These calculated values have been blurred a little, so none is exact

At the approximate HSE06 level, the (C_O + Nb_Hf) complex in monoclinic HfO2 in P21/c (remark: C_O–Nb_Hf(+7) may not be converged; the host may rearrange around C_O(+6); C_O(+6) may not be converged) shows an association energy (> 0 is attractive) for C_O⁶⁺ + Nb_Hf⁺ -> (C_O–Nb_Hf)⁷⁺ of -0.68 eV.
According to approximate HSE06, O on C's site next to a vacancy of C in 3C-SiC in F-43m has a (4+/3+) level relative to the valence band maximum of 0.55 eV.
At the approximate HSE06 level, Be on Ga's site next to Li on Ga's site in β-Ga2O3 in C2/m (remark: the host may rearrange around Be_Ga–Li_Ga(+2)) shows an association energy (> 0 is attractive) for Be_Ga⁺ + Li_Ga⁺ -> (Be_Ga–Li_Ga)²⁺ of 0.68 eV.
At the approximate HSE06 level, the (Au_Si + N_Si) complex in Si (remark: at or just beyond a band edge in HSE06) shows a (−/2−) level relative to the valence band maximum of 1.49 eV.